Estimated by a model fitted to DFT

Q: What does ML-estimated DFT-HSE06 give for the Oᵢ–Sb(Si) pair in 4H-silicon carbide in P6₃mc, #186 (remark: shallow levels aren't counted)?
A: The transition level ε(+/−) measured from the VBM is 1.99 eV.